According to ML-r²SCAN+rVV10, rock salt-type MgO(001) with a Mo(110) overlayer (remark: this method failed a lab check) has a work of separation of 0.9 J/m².
According to ML-r²SCAN+rVV10, rock salt-type ZrC(001) with a Ni(001) overlayer (remark: this method failed a lab check) has a work of separation of 3.3 J/m².
At the ML-r²SCAN+rVV10 level, Ti-terminated 211 MAX-type Ti2SC(0001) with a Pt(001) overlayer (remark: this method failed a lab check) shows a work of separation of 6.1 J/m².
At the ML-r²SCAN+rVV10 level, ζ-Fe2N-type Mo2C(110) with a Nb(110) overlayer (remark: this method failed a lab check) shows a work of separation of 4.6 J/m².
At the ML-r²SCAN+rVV10 level, TiO2-terminated cubic perovskite-type BaTiO3(001) with an Y(0001) overlayer (remark: this method failed a lab check) shows a work of separation of 3.3 J/m².
According to ML-r²SCAN+rVV10, Al-terminated 312 MAX-type Ti3AlC2(0001) with a Pt(111) overlayer (remark: this method failed a lab check) has a work of separation of 4.8 J/m².
According to ML-r²SCAN+rVV10, Rh(001) on HfGeO4(001) (scheelite structure) (remark: this method failed a lab check) has a work of separation of 1.6 J/m².
According to ML-r²SCAN+rVV10, Rh(111) on Ti-ended Ti2AlC(0001) (211 MAX structure) (remark: this method failed a lab check) has a work of separation of 6.3 J/m².
At the ML-r²SCAN+rVV10 level, In2O3(110) (bixbyite type) with a Cu(001) overlayer (remark: this method failed a lab check) shows a work of separation of 1.7 J/m².
According to ML-r²SCAN+rVV10, Ti(0001) on LiTaO3(10−10) (lithium niobate structure) (remark: this method failed a lab check) has a work of separation of 2.7 J/m².
At the ML-r²SCAN+rVV10 level, rutile-type OsO2(110) with a TiN(001) overlayer (remark: this method failed a lab check) shows a work of separation of 2.7 J/m².
According to ML-r²SCAN+rVV10, orthorhombic perovskite-type YAlO3(100) with an Ag(111) overlayer (remark: this method failed a lab check) has a work of separation of 0.9 J/m².
According to ML-r²SCAN+rVV10, tugarinovite-type MoO2(−101) with a CuZn(110) overlayer (remark: this method failed a lab check) has a work of separation of 0.9 J/m².
At the ML-r²SCAN+rVV10 level, Sb(0001) on Ti5Si3(10−10) (Mn5Si3 structure) (remark: this method failed a lab check) shows a work of separation of 1.4 J/m².
At the ML-r²SCAN+rVV10 level, rock salt-type NbC(001) with a Ni(001) overlayer (remark: this method failed a lab check) shows a work of separation of 3.5 J/m².
According to ML-r²SCAN+rVV10, Ba(110) on LaAlO3(10−10) (rhombohedral perovskite structure) (remark: this method failed a lab check) has a work of separation of 1.1 J/m².
At the ML-r²SCAN+rVV10 level, Cu(001) on ZrO2(210) (polar orthorhombic hafnia structure) (remark: this method failed a lab check) shows a work of separation of 1.2 J/m².
According to ML-r²SCAN+rVV10, C-terminated antiperovskite-type Ti3AlC(111) with an Os(0001) overlayer (remark: this method failed a lab check) has a work of separation of 5.5 J/m².
At the ML-r²SCAN+rVV10 level, Ir(001) on V-ended V2AlC(0001) (211 MAX structure) (remark: this method failed a lab check) shows a work of separation of 6.6 J/m².
At the ML-r²SCAN+rVV10 level, scheelite-type LiYF4(101) with a Pb(111) overlayer (remark: this method failed a lab check) shows a work of separation of 0.3 J/m².
According to ML-r²SCAN+rVV10, scheelite-type BaWO4(001) with a Nb(110) overlayer (remark: this method failed a lab check) has a work of separation of 1.4 J/m².
At the ML-r²SCAN+rVV10 level, orthorhombic perovskite-type YAlO3(010) with a CoAl(110) overlayer (remark: this method failed a lab check) shows a work of separation of 2.2 J/m².
According to ML-r²SCAN+rVV10, rhombohedral MoB2-type MoB2(10−14) with a Ti(0001) overlayer (remark: this method failed a lab check) has a work of separation of 5.2 J/m².
At the ML-r²SCAN+rVV10 level, Tl(0001) on RuB2(110) (ruthenium diboride structure) (remark: this method failed a lab check) shows a work of separation of 1.6 J/m².